Machine-learning estimates, not calculations

- Fm-3m NaF(100) on Pnma Cd2GeAs4(001): ML-r2SCAN+rVV10 work of interfacial separation 0.22 J m-2
- body-centered cubic Ta(100) on a monoclinic TaS3(10-2) substrate: ML-r2SCAN+rVV10 work of interfacial separation 3.22 J m-2
- Ga(010) in contact with PdSi(111): ML-r2SCAN+rVV10 (remark: this method has passed no lab check, and failed one on pairs that react) work of separation (WoS) 2.01 J m-2
- P-3m1 Ag2F(01-11) on Fm-3m TiC(100): ML-r2SCAN+rVV10 work of interfacial separation 1.78 J m-2
- cubic CsPbCl3(100) on a cubic RbF(100) substrate: ML-r2SCAN+rVV10 work of interfacial separation 0.4 J m-2
- monoclinic CuAl(11-2) on a hexagonal Nb4AlC3(0001) substrate: ML-r2SCAN+rVV10 work of interfacial separation 3.81 J m-2
- hexagonal Zr5Si3(10-10) on an orthorhombic perovskite NdGaO3(100) substrate: ML-r2SCAN+rVV10 (remark: this method failed a lab check: work of separation) work of interfacial separation 3 J m-2
- P63/mcm Y5Ge3(10-10) on Fd-3m LaMg2(110): ML-r2SCAN+rVV10 work of interfacial separation 2.35 J m-2
- hexagonal ScB2(11-20) on an orthorhombic AlGaN2(100) [wurtzite (11-20)] substrate: ML-r2SCAN+rVV10 (remark: this method failed a lab check: work of separation) work of interfacial separation 3.03 J m-2
- cubic LaMg2(110) on a delafossite PtCoO2(01-12) substrate: ML-r2SCAN+rVV10 work of interfacial separation 3.11 J m-2
- B2 NdHg(110) on an orthorhombic CaBr2(110) substrate: ML-r2SCAN+rVV10 (remark: this method failed a lab check: work of separation) work of interfacial separation 0.5 J m-2
- zircon-type CaCrO4(100) on a rhombohedral CdCN2(11-20) substrate: ML-r2SCAN+rVV10 work of interfacial separation 0.52 J m-2
- Cu3Au(111) in contact with MgB-terminated MgB2(10−14): ML-r2SCAN+rVV10 (remark: this method has passed no lab check, and failed one on pairs that react) work of separation (WoS) 2.52 J m-2
- cubic ScAuSn(100) on a rhombohedral CuAlO2(01-12) substrate: ML-r2SCAN+rVV10 work of interfacial separation 1.05 J m-2
- cubic KBr(110) on a rhombohedral LaAlO3(11-20) substrate: ML-r2SCAN+rVV10 work of interfacial separation 0.44 J m-2
- cubic CoSi(110) on an antifluorite K2S(111) substrate: ML-r2SCAN+rVV10 (remark: this method failed a lab check: work of separation) work of interfacial separation 0.58 J m-2
- Pnma CaSnO3(001) on R-3m Ba3V2O8(01-12): ML-r2SCAN+rVV10 work of interfacial separation 1.25 J m-2
- full-Heusler Co2MnSn(100) on a FeB-type TiB(001) substrate: ML-r2SCAN+rVV10 work of interfacial separation 5.27 J m-2
- cubic HoTl(111) on a B2 HoHg(110) substrate: ML-r2SCAN+rVV10 work of interfacial separation 1.95 J m-2
- Pnma ThSe2(101) on Fm-3m Cs2TeCl6(110): ML-r2SCAN+rVV10 work of interfacial separation 0.25 J m-2
- TiAl3-type NbGa3(001) on a tetragonal PbTiO3(210) substrate: ML-r2SCAN+rVV10 (remark: this method failed a lab check: work of separation) work of interfacial separation 1.61 J m-2
- R-3m PtCoO2(11-20) on Pnma Sb2Se3(100): ML-r2SCAN+rVV10 (remark: this method failed a lab check: work of separation) work of interfacial separation 1.13 J m-2
- B1 NaH(100) on a monoclinic BiVO4(010) substrate: ML-r2SCAN+rVV10 work of interfacial separation 0.64 J m-2
- face-centered cubic Pd(110) on a tetragonal Pd4Se(110) substrate: ML-r2SCAN+rVV10 work of interfacial separation 3.69 J m-2